Wherever a method is named below, the value is a machine-learned estimate of what it would give, not a calculation or measurement. Some random noise has been added.

ML-estimated hybrid DFT (HSE06) predicts the interstitial detachment energy (cost of moving the added interstitial far from the cluster, all species neutral) for the defect in diamond cubic Si (Fd-3m) made by adding the aluminum interstitial to a dopant-vacancy complex of composition C3V to be 6.20 eV.
In this work, the binding energy E_b for neutral defects (positive means attraction) for a pair made of the O interstitial and Se-site Sb in zinc-blende ZnSe (F-43m, #216) at the ML-estimated hybrid DFT (HSE06) level is 1.4 eV.
For a system consisting of magnesium substituting for Si at the junction of Be<sub>5</sub>Au and Si(100) (remark: an idealized interface), the ML-estimated DFT (r2SCAN) segregation energy (minimum dopant energy over interface sites minus its energy within the semiconductor) is about -2.7 eV.
The ML-estimated DFT (r2SCAN) prediction for the segregation energy (negative when the best interface site is more stable than a site inside the semiconductor) of the Cr<sub>3</sub>Si/SiGe(100) heterointerface hosting the sulfur-on-Si substitution (remark: an idealized interface) is -2.05 eV.
For the relaxed work of adhesion of Bi<sub>2</sub>O<sub>3</sub>(-101) coated with Ti(0001), with 10.7 atoms of boron per square nanometre at the boundary (remark: this method failed a lab check: a work of adhesion's change between two substrates), ML-estimated r2SCAN+rVV10 yields about 3.3 J/m^2.
The interface segregation energy (referenced to the dopant inside the semiconductor, negative if the best interface site attracts it) for the titanium interstitial at the junction of K and SiGe(110) (remark: an idealized interface), according to ML-estimated DFT (r2SCAN), is -1.97 eV.
Note that the ML-estimated hybrid DFT (HSE06) binding energy E$_b$ (isolated defects minus complex) for neutral pair from neutral constituents for Na on Ge's site next to Zn on Ge's site in zinc-blende SiGe (F-43m, an ordered alloy) is 1.3 eV.
The short answer is that the ML-estimated hybrid DFT (HSE06) neutral-interstitial binding energy for α-Ge containing the silver interstitial attached to a complex of one vacancy and two Be on adjoining lattice sites is 3.4 eV.
The ML-estimated hybrid DFT (HSE06) result for the trap binding energy (last interstitial only, all species neutral, positive if trapped) of the complex formed when one zirconium atom in an interstitial position joins the dopant-decorated vacancy Al4V in Si is about 1.8 eV.
The ML-estimated hybrid DFT (HSE06) functional places the pair binding energy for neutral defects (positive = bound) for Cd on In's site next to interstitial Pt in bixbyite In2O3 (Ia-3) at 3.2 eV.
Evaluating the dopant segregation energy for an interstitial sodium atom at the Ge(100) face beneath a layer of Sb (remark: an idealized interface) with ML-estimated DFT (r2SCAN) gives -2.40 eV.
[ML-estimated hybrid DFT (HSE06)] The binding energy of the complex (positive = bound) for neutral pair from neutral constituents for the Ru–Ta complex (Ru(Si)–Ta(i)) in zinc-blende Si0.5Ge0.5 (ordered arrangement of the alloy atoms) is 2.2 eV.
The ML-estimated DFT (r2SCAN) value of the impurity-modified work of separation for a layer of Al<sub>3</sub>Sc(111) on a substrate of α-cristobalite-type SiO<sub>2</sub>(001) with 8.3 nitrogen atoms per square nanometre sandwiched between them (remark: not checked against measurements) is 2.26 J/m^2.
Question: For the platinum interstitial at the buried interface of Tm-covered SiGe(110) (remark: an idealized interface), what is the interface segregation energy (lowest-energy interface site minus semiconductor bulk site) in ML-estimated DFT (r2SCAN)? Answer: about -2.85 eV.
Entry for La on Ge's site next to interstitial W in diamond-cubic Ge (Fd-3m): ML-estimated hybrid DFT (HSE06) E_b (neutral defects, positive = bound) = 2.0 eV.
